Formula, Space group, Theory, Conduction-band effective mass [mₑ]
TlCa2InO5, C2/m, ML-r²SCAN, 0.35
Mn3Nb(PO4)4, P2/m, ML-r2SCAN+U, 4.5
K2TeI2Cl4, Cc, ML-r2SCAN+rVV10, 0.79
Ba8Cr7SbF40, P1, ML-r²SCAN, 19.0
Cs2Ca2BiAs, P4mm, ML-r2SCAN+rVV10, 0.246
Ba3CaCr2O9, C2, ML-r2SCAN+U, 8.7
Cu2P8Se3I2, Pbcm, ML-r2SCAN+rVV10, 1.07
Rb3TlSe3, Pmn2_1, ML-r2SCAN+rVV10, 0.42
CaYNiF7, Pmn21, ML-r2SCAN+U, 30
Rb2SeF6, P-3m1, ML-r²SCAN, 1.94
LaNaOS, P4/nmm, ML-r²SCAN, 0.70
CuZnTi(PO4)3, R3c, ML-r²SCAN, 13.1
ScSnF4, C2/c, ML-r²SCAN, 0.99
FrKGa2Cl8, R-3, ML-r2SCAN+rVV10, 0.53
MoTe4Br, P-1, ML-r2SCAN+rVV10, 0.61
CaSrTiS4, P21/m, ML-r2SCAN+rVV10, 1.45
SrBi2H4O2, I4/mmm, "ML-r2SCAN, without spin-orbit coupling, over all directions", 0.233
In17O21N3, P1, ML-r²SCAN, 0.185
Ca3Al3Bi5As2S18, P6_3/mmc, ML-r2SCAN+rVV10, 0.63
C2H6Br3BiSe, Pnma, ML-r2SCAN+rVV10, 1.01
NGe2O3, Fd-3m, ML-r2SCAN+rVV10, 0.59
C24H26N8, P-1, ML-r2SCAN+rVV10, 5.7
rubidium hypophosphite (RbH2PO2), Pnma, ML-r²SCAN, 1.41
Sc7Br10, C2/m, ML-r²SCAN, 4.4
Zr4Ta3NbP12O48, R3c, ML-r²SCAN, 10.4
Nd2Si3O9, P6_3/mcm, ML-r²SCAN, 0.69
SrCu2GeSe2S2, P3_121, ML-r²SCAN, 0.221
Nd3Se2F5, Pnma, ML-r2SCAN+rVV10, 1.29
burpalite (Na2CaZrSi2O7F2), -, ML-r²SCAN, 2.9
SrCa2AsN, P4/mmm, ML-r²SCAN, 0.246
Hg2(IO4)F2·K2O, P2_1/c, ML-r2SCAN+rVV10, 1.50
K2AgVCl6, C2/m, ML-r2SCAN+U+rVV10, 10.1